These calculated values have been blurred a little, so none is exact

formula  system  theory  result
monoclinic ZrO2  nearest-neighbour configuration of Ca substituting for Zr and substitutional Ti on the Zr site  approximate HSE06  transition level above valence band (-2/-3) 4.57 eV
α-Al2O3  complex of substitutional Zn on the Al sublattice and a Zn atom occupying an Al site  approximate HSE06  energy of the 0/-1 transition above the valence band top 0.96 eV
ferroelectric orthorhombic HfO2  empty O lattice site with one Si atom in place of a host Hf atom as its nearest neighbour  approximate HSE06  ε(0/-1) − E_V 4.91 eV